Estimates, from a fitted model

# ML-estimated band gap [eV]; ML-estimated characteristic Debye temperature [K]
Cu₂HgGe₀.₂₇Sn₀.₇₃Se₄, 0.62 206
CoBi2O4, 2.20 235
La₂Te₂O₇, 3.81 298
Fe₀.₂Sc₀.₈Cl₃, 3.16 228
Ba₂Dy₄Tm₂Pb₂O₁₃, 3.56 338
Tl₂InGaTe₃.₈₄Se₀.₁₆, 0.91 142
BaZnMoO₅, 3.32 324
TlLiSe₄, 1.40 163